Surrogate-model predictions

## Pm-3m ThRh3(110)/P4/mmm FePt(101)
estimated r2SCAN+rVV10 results
work of separation: 3.67 J/m2

## P63mc MgTe(10-10) on R-3c ScBO3(10-14)
estimated r2SCAN+rVV10 results
work of separation: 0.95 J/m2

## Li2CO3(001) (zabuyelite structure)–Cu(111) interface
estimated r2SCAN+rVV10 results
remark: this method failed a lab check: a work of adhesion's change between two substrates
work of separation: 0.41 J/m2

## P63/mmc Os(0001) on R-3m NaRhO2(0001)
estimated r2SCAN+rVV10 results
remark: this method failed a lab check: work of separation
work of separation: 1.13 J/m2